According to ML-r²SCAN, Ba4Sc3CrAg5S13 [P21] has a total (electronic + ionic) dielectric constant of 17.4.
According to ML-r²SCAN, KLaTa2W14O50 [P21] (at 300 K) has a lattice contribution to thermal conductivity in the isotopically pure limit of 2.23 W/(m K).
At the ML-r2SCAN+rVV10 level, the (1-20) surface of TlAsS2 [P-1] shows an E_surf of 0.28 J m⁻².
According to ML-r2SCAN+rVV10, R-3m PdCoO2(01-12) on Fd-3m Si(111) (remark: this method failed a lab check) has a separation work of 2.60 J m⁻².
According to ML-r²SCAN, melt-quenched amorphous Ca33.5P9.4O57.1 (remark: a learned potential made the glass) has a dielectric constant κ (static) of 11.7.
At the ML-r2SCAN with hybrid band edges level, an a-Lu0.9Ti0.1O1.55/1L MoS2 gate stack (remark: a learned potential made the glass; this method failed a lab check) shows a conduction band offset (barrier for electrons) of 3.13 eV.
At the ML model of a dielectric-dependent hybrid + spin-orbit coupling level, NaSbO3/PbGeO3, coherently strained to (001)-oriented PbZr0.5Ti0.5O3 (remark: this method failed a lab check) shows a barrier height for electrons going from NaSbO3 to PbGeO3 of -0.66 eV.
According to ML-r²SCAN, Ba6RhPtTi [P-31c] has an unscreened plasma frequency of 1.67 eV.